LiTlSrO3 (space group P21/m), O migration by the vacancy mechanism, charge: -2, path: the easiest by ML-r²SCAN on a learned potential's paths => migration barrier 0.64 eV
CrMoO6 (space group P2_1/c, monoclinic), Cr interstitial migration, ion charge: 2, path: the easiest by ML-r²SCAN on a learned potential's paths => migration barrier 1.24 eV